# Machine-learning estimates for real and hypothetical materials

interface of AlGaSb (Al fraction 0.375) with In₀.₀₆₂₅Al₀.₉₃₇₅As₀.₀₆₂₅Sb₀.₉₃₇₅ on a (001) In₀.₆₂₅Al₀.₃₇₅As substrate by ML-HSE06 + SOC (remark: this method failed a lab check) => electron barrier from the first layer into the second -0.09 eV
interface of In₀.₁₈₇₅Ga₀.₈₁₂₅As₀.₆₂₅P₀.₁₂₅Sb₀.₂₅ with MgSSe (Se fraction 0.5625) on a (001) InP substrate by ML-HSE06 + SOC (remark: this method failed a lab check) => electron barrier from the first layer into the second 0.80 eV
interface of Cd₀.₂₅Mg₀.₇₅S₀.₉₃₇₅Se₀.₀₆₂₅ with SiSn (Sn fraction 0.03125) on a (001) InP substrate by ML-HSE06 + SOC (remark: this method failed a lab check) => electron barrier from the first layer into the second -0.70 eV
interface of In₀.₁₈₇₅Ga₀.₈₁₂₅As₀.₈₇₅P₀.₁₂₅ with In₀.₀₆₂₅Al₀.₂₅Ga₀.₆₈₇₅P on a (001) GaP substrate by ML-HSE06 + SOC (remark: this method failed a lab check) => electron barrier from the first layer into the second 0.09 eV
In0.125Ga0.875As0.6875Sb0.3125/In0.4375Al0.5625As0.5P0.5 on In0.375Ga0.625As(001) by ML-HSE06 + SOC (remark: this method failed a lab check) => electron barrier from the first layer into the second 0.42 eV
interface of InGaAs (In fraction 0.5) with AlAsP (P fraction 0.875) on a (110) GaP substrate by ML-HSE06 + SOC (remark: this method failed a lab check) => electron barrier from the first layer into the second 0.18 eV
interface of InGaAs (In fraction 0.5) with Cd₀.₃₇₅Mg₀.₆₂₅S₀.₇₅Se₀.₂₅ on a (001) InP substrate by ML-HSE06 + SOC (remark: this method failed a lab check) => electron barrier from the first layer into the second 0.64 eV
Al0.0625Ga0.9375N/In0.1875Al0.4375Ga0.375N on AlN(0001) by ML-HSE06 + SOC (remark: this method failed a lab check) => electron barrier from the first layer into the second -0.20 eV
interface of ZnCdSe (Zn fraction 0.375) with GaAsSb (Sb fraction 0.125) on a (001) InP substrate by ML-HSE06 + SOC (remark: this method failed a lab check) => electron barrier from the first layer into the second 0.05 eV
interface of In₀.₄₃₇₅Al₀.₅₆₂₅As₀.₆₂₅P₀.₃₇₅ with zinc telluride on a (001) InP substrate by ML-HSE06 + SOC (remark: this method failed a lab check) => electron barrier from the first layer into the second 0.64 eV
interface of ZnCdTe (Zn fraction 0.0625) with InAlSb (In fraction 0.5) on a (110) GaSb substrate by ML-HSE06 + SOC (remark: this method failed a lab check) => electron barrier from the first layer into the second 0.22 eV
interface of gallium arsenide with SiGe (Ge fraction 0.375) on a (110) Si₀.₈₇₅Sn₀.₁₂₅ substrate by ML-HSE06 + SOC (remark: this method failed a lab check) => electron barrier from the first layer into the second -0.20 eV
interface of zinc telluride with GaAsP (P fraction 0.1875) on a (110) GaAs substrate by ML-HSE06 + SOC (remark: this method failed a lab check) => electron barrier from the first layer into the second -0.44 eV
interface of indium phosphide with In₀.₈₁₂₅Al₀.₁₈₇₅As₀.₇₅P₀.₂₅ on a (001) Hg₀.₄₃₇₅Mg₀.₅₆₂₅Se substrate by ML-HSE06 + SOC (remark: this method failed a lab check) => electron barrier from the first layer into the second -0.10 eV
interface of ZnS₀.₂₅Se₀.₄₃₇₅Te₀.₃₁₂₅ with InAlP (In fraction 0.25) on a (110) Ge substrate by ML-HSE06 + SOC (remark: this method failed a lab check) => electron barrier from the first layer into the second -0.04 eV
interface of SiGe (Ge fraction 0.9375) with SiGe (Ge fraction 0.90625) on a (001) GaAs substrate by ML-HSE06 + SOC (remark: this method failed a lab check) => electron barrier from the first layer into the second 0.01 eV